1. BaHf$_{0.75}$Ti$_{0.25}$O$_3$/KTa$_{0.5}$Sb$_{0.5}$O$_3$ heterojunction, (001) orientation, at the in-plane lattice constant of KTa$_{0.5}$Sb$_{0.5}$O$_3$: an ML model of a dielectric-dependent hybrid + spin-orbit coupling (remark: this method failed a lab check) electron barrier from the first layer into the second 0.1 eV
2. AgTa0.75Nb0.25O3/PbTiO3 on LaScO3(001): an ML model of a dielectric-dependent hybrid + spin-orbit coupling (remark: this method failed a lab check) electron barrier from the first layer into the second -0.1 eV
3. BaTiO3/LaAl0.75Lu0.25O3 on NdScO3(001): an ML model of a dielectric-dependent hybrid + spin-orbit coupling (remark: this method failed a lab check) electron barrier from the first layer into the second 2.8 eV
4. β-(Al$_{0.75}$Ga$_{0.25}$)$_2$O$_3$/β-Ga$_2$O$_3$ heterojunction, (001) orientation, at the in-plane lattice constant of β-In$_{0.25}$Ga$_{1.75}$O$_3$: an ML model of a dielectric-dependent hybrid + spin-orbit coupling (remark: this method failed a lab check) electron barrier from the first layer into the second -1.2 eV
5. BaHf0.25Sn0.75O3/Ca0.5Pb0.5SnO3 on AgNbO3(001): an ML model of a dielectric-dependent hybrid + spin-orbit coupling (remark: this method failed a lab check) electron barrier from the first layer into the second -0.2 eV
6. BaSn$_{0.25}$Ti$_{0.75}$O$_3$/SrHfO$_3$ heterojunction, (001) orientation, at the in-plane lattice constant of LaScO$_3$: an ML model of a dielectric-dependent hybrid + spin-orbit coupling (remark: this method failed a lab check) electron barrier from the first layer into the second 2.4 eV
7. β-(Al$_{0.25}$Ga$_{0.75}$)$_2$O$_3$/β-Al$_{1.25}$In$_{0.5}$Ga$_{0.25}$O$_3$ heterojunction, (010) orientation, at the in-plane lattice constant of β-In$_{0.25}$Ga$_{1.75}$O$_3$: an ML model of a dielectric-dependent hybrid + spin-orbit coupling (remark: this method failed a lab check) electron barrier from the first layer into the second 0.0 eV
8. KTaO$_3$/La$_{0.5}$Y$_{0.5}$ScO$_3$ heterojunction, (001) orientation, at the in-plane lattice constant of AgTa$_{0.25}$Sb$_{0.75}$O$_3$: an ML model of a dielectric-dependent hybrid + spin-orbit coupling (remark: this method failed a lab check) electron barrier from the first layer into the second 2.8 eV
9. SrHfO$_3$/KNbO$_3$ heterojunction, (001) orientation, at the in-plane lattice constant of GdScO$_3$: an ML model of a dielectric-dependent hybrid + spin-orbit coupling (remark: this method failed a lab check) electron barrier from the first layer into the second -3.0 eV
10. KNbO3/PbHf0.5Ti0.5O3 on KTa0.5Sb0.5O3(001): an ML model of a dielectric-dependent hybrid + spin-orbit coupling (remark: this method failed a lab check) electron barrier from the first layer into the second 1.1 eV
11. KTa$_{0.5}$Nb$_{0.5}$O$_3$/CaSnO$_3$ heterojunction, (001) orientation, at the in-plane lattice constant of Sr$_{0.5}$Pb$_{0.5}$HfO$_3$: an ML model of a dielectric-dependent hybrid + spin-orbit coupling (remark: this method failed a lab check) electron barrier from the first layer into the second 0.5 eV
12. β-Al0.5In0.5GaO3/β-Al1.5In0.25Ga0.25O3 on β-Ga2O3(001): an ML model of a dielectric-dependent hybrid + spin-orbit coupling (remark: this method failed a lab check) electron barrier from the first layer into the second 0.9 eV
13. β-AlIn$_{0.25}$Ga$_{0.75}$O$_3$/β-(Al$_{0.75}$Ga$_{0.25}$)$_2$O$_3$ heterojunction, (001) orientation, at the in-plane lattice constant of β-Al$_{1.25}$In$_{0.25}$Ga$_{0.5}$O$_3$: an ML model of a dielectric-dependent hybrid + spin-orbit coupling (remark: this method failed a lab check) electron barrier from the first layer into the second 0.8 eV
14. LaGa$_{0.75}$Sc$_{0.25}$O$_3$/K$_{0.5}$Ag$_{0.5}$NbO$_3$ heterojunction, (001) orientation, at the in-plane lattice constant of NdScO$_3$: an ML model of a dielectric-dependent hybrid + spin-orbit coupling (remark: this method failed a lab check) electron barrier from the first layer into the second -3.2 eV
15. CaHfO$_3$/AgTaO$_3$ heterojunction, (001) orientation, at the in-plane lattice constant of KTaO$_3$: an ML model of a dielectric-dependent hybrid + spin-orbit coupling (remark: this method failed a lab check) electron barrier from the first layer into the second -2.5 eV
16. YScO$_3$/SrZrO$_3$ heterojunction, (001) orientation, at the in-plane lattice constant of BaZr$_{0.75}$Ti$_{0.25}$O$_3$: an ML model of a dielectric-dependent hybrid + spin-orbit coupling (remark: this method failed a lab check) electron barrier from the first layer into the second -0.8 eV
17. Ca$_{0.5}$Pb$_{0.5}$Zr$_{0.75}$Ti$_{0.25}$O$_3$/Ba$_{0.5}$Pb$_{0.5}$SnO$_3$ heterojunction, (001) orientation, at the in-plane lattice constant of Ba$_{0.5}$Pb$_{0.5}$SnO$_3$: an ML model of a dielectric-dependent hybrid + spin-orbit coupling (remark: this method failed a lab check) electron barrier from the first layer into the second -1.3 eV
18. β-(Al$_{0.75}$Ga$_{0.25}$)$_2$O$_3$/β-(Al$_{0.625}$Ga$_{0.375}$)$_2$O$_3$ heterojunction, (−201) orientation, at the in-plane lattice constant of β-In$_{0.25}$Ga$_{1.75}$O$_3$: an ML model of a dielectric-dependent hybrid + spin-orbit coupling (remark: this method failed a lab check) electron barrier from the first layer into the second -0.2 eV
19. LaAl$_{0.75}$Lu$_{0.25}$O$_3$/NaSbO$_3$ heterojunction, (001) orientation, at the in-plane lattice constant of NaNbO$_3$: an ML model of a dielectric-dependent hybrid + spin-orbit coupling (remark: this method failed a lab check) electron barrier from the first layer into the second -3.5 eV
20. SrZr$_{0.75}$Sn$_{0.25}$O$_3$/LaGa$_{0.25}$Sc$_{0.75}$O$_3$ heterojunction, (001) orientation, at the in-plane lattice constant of PbHfO$_3$: an ML model of a dielectric-dependent hybrid + spin-orbit coupling (remark: this method failed a lab check) electron barrier from the first layer into the second 0.5 eV
21. SrSn0.75Ti0.25O3/K0.5Ag0.5NbO3 on BaHf0.25Ti0.75O3(001): an ML model of a dielectric-dependent hybrid + spin-orbit coupling (remark: this method failed a lab check) electron barrier from the first layer into the second -1.7 eV
22. BaHf0.25Sn0.75O3/La0.5Bi0.5YO3 on BaSnO3(001): an ML model of a dielectric-dependent hybrid + spin-orbit coupling (remark: this method failed a lab check) electron barrier from the first layer into the second 1.2 eV
23. BaTiO$_3$/LaAl$_{0.5}$Sc$_{0.5}$O$_3$ heterojunction, (001) orientation, at the in-plane lattice constant of RbSbO$_3$: an ML model of a dielectric-dependent hybrid + spin-orbit coupling (remark: this method failed a lab check) electron barrier from the first layer into the second 2.8 eV
24. β-Al$_{1.25}$In$_{0.25}$Ga$_{0.5}$O$_3$/β-(Al$_{0.125}$Ga$_{0.875}$)$_2$O$_3$ heterojunction, (−201) orientation, at the in-plane lattice constant of β-Al$_{1.25}$In$_{0.5}$Ga$_{0.25}$O$_3$: an ML model of a dielectric-dependent hybrid + spin-orbit coupling (remark: this method failed a lab check) electron barrier from the first layer into the second -0.6 eV